ML-r2SCAN+rVV10 gives BiGaGe in P213 (remark: without LO-TO splitting) an ω_max(Γ) of 201 cm⁻¹. ML-r2SCAN meta-GGA gives NaCuPS4 in I4/mcm (remark: without LO-TO splitting) an ω_max(Γ) of 580 cm⁻¹. ML-r2SCAN meta-GGA gives monoclinic Sc2Zr3Fe2 in C2/m (remark: without LO-TO splitting) an ω_max(Γ) of 236 cm⁻¹. ML-r2SCAN meta-GGA predicts that CaIrIn2 in Cmcm (remark: without LO-TO splitting) has an ω_max(Γ) of 192 cm⁻¹.